Approximate values: calculated results with some random noise added.

For the valence-band edge of HfNBr above that of BiOCl of monolayer BiOCl stacked on monolayer HfNBr (remark: this method failed a lab check: barrier for holes), approximate r²SCAN+rVV10 with HSE06 band edges yields about 1.3 eV.
The approximate r²SCAN+rVV10 with HSE06 band edges prediction for the valence-band edge of phosphorene above that of PtSTe of monolayer PtSTe stacked on monolayer phosphorene (remark: this method failed a lab check: barrier for holes) is about -0.19 eV.
At the approximate r²SCAN+rVV10 with HSE06 band edges level, the valence-band edge of BiI$_3$ above that of GaTe for monolayer GaTe stacked on monolayer BiI$_3$ (remark: this method failed a lab check: barrier for holes) is -0.98 eV.
Entry for monolayer WSTe stacked on monolayer HfSe$_2$ (remark: unreliable, as it has next to no gap; this method failed a lab check: barrier for holes): approximate r²SCAN+rVV10 with HSE06 band edges valence-band edge of HfSe$_2$ above that of WSTe = about -0.7 eV.
The approximate r²SCAN+rVV10 with HSE06 band edges result for the valence-band edge of MoSi$_2$N$_4$ above that of LaOCl of monolayer LaOCl stacked on monolayer MoSi$_2$N$_4$ (remark: this method failed a lab check: barrier for holes) is 1.8 eV.
Approximate r²SCAN+rVV10 with HSE06 band edges | monolayer GaS stacked on monolayer W$_{0.25}$Mo$_{0.75}$S$_2$ (remark: this method failed a lab check: barrier for holes) | valence-band edge of Mo$_{0.75}$W$_{0.25}$S$_2$ above that of GaS | 0.80 eV
For MoSSe on MoSe2 (remark: this method failed a lab check: barrier for holes), the approximate r²SCAN+rVV10 with HSE06 band edges valence-band edge of MoSe$_2$ above that of MoSSe is 0.01 eV.
For CdPSe3 on WSe2 (remark: this method failed a lab check: barrier for holes), the approximate r²SCAN+rVV10 with HSE06 band edges valence-band edge of WSe$_2$ above that of CdPSe$_3$ is 0.81 eV.
For reference, the approximate r²SCAN+rVV10 with HSE06 band edges valence-band edge of HfSeS above that of PtSTe for PtSTe on HfSeS (remark: this method failed a lab check: barrier for holes) is about -1.3 eV.
Our approximate r²SCAN+rVV10 with HSE06 band edges estimate of the valence-band edge of PtSSe above that of WTe$_2$ for monolayer WTe$_2$ stacked on monolayer PtSSe (remark: this method failed a lab check: barrier for holes) is -1.18 eV.
Within approximate r²SCAN+rVV10 with HSE06 band edges, the valence-band edge of HfNCl above that of Mo$_{0.25}$W$_{0.75}$Se$_2$ for Mo0.25W0.75Se2 on HfNCl (remark: this method failed a lab check: barrier for holes) comes to about -1.57 eV.
Estimated valence-band edge of Bi$_2$Se$_3$ above that of SiH for monolayer SiH stacked on monolayer Bi$_2$Se$_3$ (remark: this method failed a lab check: barrier for holes) (approximate r²SCAN+rVV10 with HSE06 band edges): about -0.90 eV.
For monolayer ZrSe$_2$ stacked on monolayer HfSeS (remark: this method failed a lab check: barrier for holes), the approximate r²SCAN+rVV10 with HSE06 band edges valence-band edge of HfSeS above that of ZrSe$_2$ is about -0.55 eV.
Entry for PdS2 on ZrS2 (remark: this method failed a lab check: barrier for holes): approximate r²SCAN+rVV10 with HSE06 band edges valence-band edge of ZrS$_2$ above that of PdS$_2$ = about -1.17 eV.
